Task: estimate the ML-r2SCAN shifted to the HSE06 gap result for ThNbO4Br (C2/m).
Answer: E_onset (direct absorption, α = 10/μm) 4.73 eV

Q: What does ML-r²SCAN give for AlCsF6Zn(201) surface (Pnma)?
A: The scalar surface stress ½ Tr f (positive if tensile) is 0.58 N/m.

Task: estimate the ML-r²SCAN result for Ga2PdHf (Pmc21).
Answer: ⟨ε2^inter⟩ (800–2500 nm) 31.7

Task: estimate the ML-r2SCAN shifted to the HSE06 gap result for As3GeO32P3Y10 (P21).
Answer: estimated energy difference ΔE (absorption onset minus band gap) 0.355 eV